Neural-network predictions.

We ran ML-r2SCAN+rVV10 on Au(001) on AlPO4(10−12) (berlinite structure) (remark: this method failed a lab check) and found that its work of separation is 0.4 J/m^2.
When ZnSnSiO5 in C2/c is calculated with ML-DFT-r2SCAN (remark: without LO-TO splitting), the maximum zone-center phonon frequency (no LO-TO splitting) is 990 cm^-1.
When Ca4LaMg16Al22Pt6 in R3m is calculated with ML-DFT-r2SCAN, the estimated electronic band gap is 0.0 eV.
We ran ML-DFT-r2SCAN on Ca2C3 in I-43d and found that its shear modulus G is 38 GPa.
We ran ML-GW (G0W0@HSE06) on AcTl2Sn6BiTe10 in Fm-3m and found that its estimated electronic band gap is 0.6 eV.
We ran an ML model of a calculation of effective masses (r2SCAN on HSE06's structure, without spin-orbit coupling) on Rb6Nb4O13 in P4/mmm and found that its ⟨mh*⟩ is 2.7 m0.
We ran ML-r2SCAN+rVV10 with HSE06 band edges on Fm-3m SrS(100) on Fm-3m ZrO2(110) and found that its valence band offset Ev(film) − Ev(substrate) is 1.3 eV.
When a neutral S vacancy in Ba11YInGe3S20 in Cmc21 (S-rich) is calculated with ML-DFT-r2SCAN, the ΔEf is 1.7 eV.
When the (101) surface of ScV2Rh4 in I4/mmm is calculated with ML-BEEF-vdW, on RPBE's structures, the N adsorption energy (BEEF-vdW) is -1.5 eV.
When Zr2Rh2Ga in Immm is calculated with ML-DFT-r2SCAN, the ħω_p is 4.3 eV.
We ran ML-r2SCAN+rVV10 on Ca4Te3S in Pmmm (T = 300 K) and found that its lattice thermal conductivity κ_pure of isotopically pure material is 5 W/(m·K).
We ran ML-r2SCAN with HSE06 band edges on the CuS2–AlGaN2(0001) interface (remark: this method failed a lab check) and found that its n-type SBH is 1.4 eV.
When α2-Ti3Al(10-10) on tetragonal La2O2Te(103) is calculated with ML-r2SCAN+rVV10 (remark: this method failed a lab check), the work of separation is 1.8 J/m^2.
We ran ML-r2SCAN+U on Ni13VO16 in C2/m and found that its formation energy per atom is -1.3 eV per atom.
When a vacant C site in C6H6MnN4S2 in P21/c is calculated with ML-DD-RSH-CAM (remark: further charges may be stable), the charge-state transition level (0/+) referenced to the VBM is 1.2 eV.
When the (10-4) surface of Zn2In3AgPb3S10 in P-1 is calculated with ML-r2SCAN+rVV10, the ionization potential (IP) is 5.6 eV.